# Learned estimates of DFT results

tetragonal ZrAl2Fe2P4Pd5Rh10 (No. 139)
functional: ML-r²SCAN
wavelength (dip in reflectance): 523 nm